ML estimates.

1. Co1 Cr3 Nb4 Se20 (P4/n): ML-r2SCAN formation energy per atom -0.7 eV per atom